Estimates for ideal, clean interfaces

crystal	method	remark	result
Rh(111) on Sr-ended SrVO3(001) (cubic perovskite structure)	ML-estimated r2SCAN+rVV10	this method has passed no lab check, and failed one on pairs that react	ideal work of separation (W_sep) 1.3 J/m^2
Ga(010) deposited on TiSi-ended Ti5Si3(10−11) (Mn5Si3 type)	ML-estimated r2SCAN+rVV10	this method has passed no lab check, and failed one on pairs that react	ideal work of separation (W_sep) 2.8 J/m^2
Pm-3m ScRh3(100) on I4/mmm VNi3(001)	ML-estimated r2SCAN+rVV10	-	separation work 5.6 J/m^2
hexagonal NiAs(10-11) covered by hexagonal Tm(10-10)	ML-estimated r2SCAN+rVV10	-	separation work 3.7 J/m^2
P4/mmm CoPt(100) on Pnma ThS2(011)	ML-estimated r2SCAN+rVV10	this method failed a lab check: work of separation	separation work 2.1 J/m^2
orthorhombic NiFe2O4(100) [spinel (110)] covered by orthorhombic Ni2Si(101)	ML-estimated r2SCAN+rVV10	this method failed a lab check: work of separation	separation work 2.2 J/m^2
tetragonal PdSe(100) covered by cubic Rb2PtCl6(111)	ML-estimated r2SCAN+rVV10	-	separation work 0.4 J/m^2
tetragonal TaRu(111) covered by orthorhombic Ru5Si3(010)	ML-estimated r2SCAN+rVV10	-	separation work 5.6 J/m^2